AlInTe3 (space group Cc), Si-on-Al substitution
functional: ML-DD-RSH-CAM
remark: further charges may be stable
(-/0) defect level above the top of the valence band: 1.41 eV

KLaO2(10-14)/SrAgP(10-10)
functional: ML-r2SCAN+rVV10 with HSE06 band edges
hole barrier from KLaO2 into SrAgP: -2.73 eV

AlSb–In0.25Al0.75As0.1875Sb0.8125 heterointerface, pseudomorphic on In0.125Al0.875Sb(001)
functional: ML-HSE06 with spin–orbit coupling
remark: this method failed a lab check
hole barrier from AlSb into In0.25Al0.75As0.1875Sb0.8125: -0.05 eV

amorphous SiO2/HfO2 stack with an oxide layer whose cations are 75% actinium and 25% gallium
functional: ML-r2SCAN
remark: a learned potential made the glass; this method failed a lab check; the HfO2 is largely crystalline
ΔVth: -0.498 V

P63/mmc Hf2S(10-12) on Fm-3m Li3Sb(111)
functional: ML-r2SCAN+rVV10 with HSE06 band edges
remark: this method failed a lab check
Ec − EF at the interface: 0.25 eV

Rb2Se2 (space group P-62m), Cl-on-Se substitution
functional: ML-HSE06
remark: further charges may be stable
(-/0) defect level above the top of the valence band: 0.79 eV

Ba2Mg2Al2Ag3Au (space group P-3m1)
functional: ML-r2SCAN
Drude plasma frequency: 4.26 eV

MgF2(110)/CaS(100)
functional: ML-r2SCAN+rVV10 with HSE06 band edges
hole barrier from MgF2 into CaS: -5.35 eV

ZnTeO4 (space group P4/m), (111) surface
functional: ML-r2SCAN
E_ads of H2O (r2SCAN): -1.07 eV

SiC3N4Cl4 (space group Cc), (221) surface
functional: ML-r2SCAN+rVV10
ionization energy: 7.67 eV

melt-quenched amorphous Si27.9La6.5O65.6
functional: ML-r2SCAN with HSE06's shift
remark: a learned potential made the glass; this method failed a lab check
predicted Tauc gap: 6.58 eV

Na15Ca6CeMn2Ge2 (space group Pnc2)
functional: ML-r2SCAN
electrical resistivity at 300 K: 45.1 μΩ-cm